Task: estimate the ML-r2SCAN+rVV10 result for AgSi$_{2}$BP$_{4}$ (I$\bar{4}$2m, tetragonal) (temperature: 300).
Answer: mean lattice thermal conductivity with one isotope of each element at 300 K by the Boltzmann equation in r2SCAN 17.3 W/(m K)

Q: What does ML-r2SCAN give for MgAlGaS$_{4}$ (I$\bar{4}$, tetragonal) (absolute temperature 300 K)?
A: The isotopically pure lattice thermal conductivity is 11.5 W/(m K).